Estimated by a model fitted to DFT

estimated HSE06 predicts that a native O interstitial adjacent to a La dopant on a Mg site in B1 magnesium oxide has a pair binding energy (> 0 is attractive) for (La_{Mg}-Oᵢ)•• from La_{Mg}• + Oᵢ• of -0.3 eV.

ML-predicted r2SCAN gives vacancy-assisted diffusion of substitutional Cu on Si sites in 3C-silicon carbide (+1 charge state) a migration barrier of 4.2 eV.

ML-estimated r2SCAN predicts that C migration by the interstitial mechanism in La2O3 [P-3m1] (hexagonal, charge 0) has a migration barrier of 1.69 eV.

ML-predicted HSE06 gives an Y dopant on a Hf site adjacent to a La dopant on a Hf site in zircon-type hafnium silicate (remark: shallow levels aren't counted) a (0/-) CTL above the VBM of 0.63 eV.

ML-predicted HSE06 gives a Te dopant on a N site adjacent to a Se dopant on a N site in beta-silicon nitride a pair binding energy (> 0 is attractive) for (Se_{N}-Te_{N})′′ from Se_{N}′ + Te_{N}′ of 0.08 eV.

surrogate HSE06 gives a Si dopant on a Mo site adjacent to a F dopant on a S site in 2H-molybdenum disulfide a pair binding energy (> 0 is attractive) for (F_{S}-Si_{Mo})′′ from F_{S}× + Si_{Mo}′′ of 0.79 eV.

estimated HSE06 gives interstitial Na adjacent to interstitial Co in diamond (carbon) (remark: shallow levels aren't counted) a (+/0) CTL above the VBM of 3.55 eV.

surrogate HSE06 gives Ga on P's site next to N on P's site in zinc-blende InP [F-43m] (remark: shallow levels aren't counted) a (-/2-) CTL above the VBM of 1.14 eV.

ML-predicted HSE06 predicts that interstitial Ni adjacent to a Cu dopant on a Zn site in wurtzite zinc oxide (remark: shallow levels aren't counted) has a (+/0) CTL below the CBM of 0.71 eV.

ML-HSE06 predicts that interstitial C adjacent to a Ca dopant on a Hf site in monoclinic hafnium oxide (remark: shallow levels aren't counted) has a (3-/4-) CTL above the VBM of 4.26 eV.

surrogate HSE06 predicts that Be on Ga's site next to C on Ga's site in β-Ga2O3 [C2/m] has a pair binding energy (> 0 is attractive) for (Be_{Ga}-C_{Ga})× from Be_{Ga}′ + C_{Ga}• of 0.62 eV.

estimated HSE06 gives N on O's site next to interstitial C in alpha-Al2O3 [R-3c] (remark: shallow levels aren't counted) a (0/-) CTL above the VBM of 4.9 eV.

ML-HSE06 gives a Mg dopant on a B site adjacent to a Fe dopant on a B site in c-boron nitride a pair binding energy (> 0 is attractive) for (Fe_{B}-Mg_{B})′′ from Fe_{B}′ + Mg_{B}′ of -0.5 eV.

ML-HSE06 predicts that a Fe dopant on a Zr site adjacent to an As dopant on a Zr site in monoclinic zirconia [No. 14] (remark: shallow levels aren't counted) has a (3-/5-) CTL above the VBM of 4.92 eV.

surrogate HSE06 predicts that Pd migration by the interstitial mechanism in GeO2 [P42/mnm] (rutile, charge +4) has a migration barrier of 2 eV.

ML-estimated HSE06 predicts that a Te dopant on a N site adjacent to an As dopant on a Ga site in wurtzite gallium nitride has a pair binding energy (> 0 is attractive) for neutral defects of 0.74 eV.